Sc4AgGa12 (Im-3m, #229) by ML-r²SCAN -> Poisson ratio 0.299
Ba3CePu2O9 (P-3m1, #164) by ML-r²SCAN -> Poisson ratio 0.307